Estimates, from a fitted model

# ML-estimated band-gap energy [electronvolts]; ML-estimated electronic dielectric constant; ML-estimated enthalpy of formation from the elements [eV/atom]; ML-estimated Young's modulus E [GPa]; ML-estimated bulk modulus B [GPa]
Zn<sub>3</sub>Si<sub>2</sub>S<sub>7</sub>, 3.60 5.2 -0.95 69 54
BaK<sub>2</sub>GeS<sub>3</sub>Se, 3.38 4.2 -1.46 34.1 25.3
GaSb0.13As0.87, 1.07 12 -0.37 106 71
CsCd2Br3 [Cmcm], 3.27 3.7 -1.23 18.0 15.0
NaAg<sub>3</sub>Dy<sub>2</sub>Se<sub>5</sub>, 1.71 7.2 -1.20 58 53
CsGdZn<sub>0.95</sub>Pd<sub>0.05</sub>S<sub>3</sub>, 3.25 4.8 -1.76 45.0 31.0
Sb<sub>2</sub>S<sub>2.8</sub>Se<sub>0.2</sub>, 1.58 12 -0.28 38.2 28.1
Ba<sub>0.2</sub>Pb<sub>0.8</sub>Te<sub>0.55</sub>Se<sub>0.35</sub>O<sub>0.1</sub>, 0.66 15 -0.80 49.5 36.0
AgHg<sub>2</sub>InS<sub>4</sub>, 1.10 7.2 -0.37 40.5 52
Mo<sub>0.2</sub>W<sub>0.8</sub>Te<sub>2</sub>, 0.30 16 -0.16 54 36.1
Tb2O2CN1.94S0.06, 4.29 3.8 -2.36 84 124
Rb<sub>2</sub>SrNb<sub>2</sub>Se<sub>11</sub>, 1.48 6.3 -0.95 27.6 19.1
TlBSe0.5O1.5, 2.55 4.6 -1.62 38.4 31.6
PbSe<sub>0.91</sub>F<sub>0.09</sub>, 0.34 21 -0.56 65 51
BaPd<sub>0.79</sub>Cu<sub>0.21</sub>I<sub>4</sub>O<sub>12</sub>, 1.91 3.8 -0.78 40.6 32.2
Ba<sub>0.3</sub>Zn<sub>0.7</sub>Ca<sub>2</sub>Si<sub>3</sub>O<sub>9</sub>, 6.55 2.7 -3.21 119 98
Eu<sub>4</sub>C<sub>2</sub>S<sub>3</sub>O<sub>7</sub> [No. 141], 2.44 4.8 -2.46 100 90
CdCl1.98Br0.02, 5.97 3.3 -1.35 28.4 23.8
Cs<sub>4</sub>Tl<sub>3</sub>Sb<sub>9</sub>S<sub>17</sub>, 1.98 7.1 -0.57 26.4 18.8
BaY<sub>0.9</sub>Sc<sub>0.1</sub>Si<sub>4</sub>N<sub>7</sub>, 4.83 4.8 -1.49 275 181
Be<sub>2</sub>MoSO<sub>7</sub> [No. 4], 4.25 2.9 -2.14 57 30.1
In<sub>4</sub>GeP<sub>2</sub>Te, 0.88 11 -0.28 67 58
Sr<sub>2</sub>SnSe<sub>4</sub>, 1.85 5.5 -1.49 42.8 32.1
GdCd4B2.88Tl0.12O10, 3.57 3.5 -2.24 100 125
NaV<sub>2</sub>I<sub>3</sub>O<sub>13</sub>, 2.37 4.5 -1.20 55 37.8
Zn<sub>2</sub>Pd<sub>3</sub>O<sub>8</sub>, 1.57 7.2 -0.87 150 157
Sc3Cr2F8, 2.22 3.1 -3.38 109 81
NbPS<sub>4</sub>, 1.71 7.3 -0.68 36.6 22.2
Ho4BrN3O4, 3.28 4.6 -2.76 129 106
YTaN2O, 2.02 8 -2.17 319 204
Er6S4N3Cl, 2.40 5.6 -2.24 109 81
Ba<sub>0.5</sub>Sr<sub>0.5</sub>Al<sub>2</sub>S<sub>4</sub>, 4.37 4.4 -1.76 54 38.1